amorphous Ga42Sb26Ge7Se25 by ML-r2SCAN+D3 (remark: a learned potential made the glass) → form. energy -0.27 eV per atom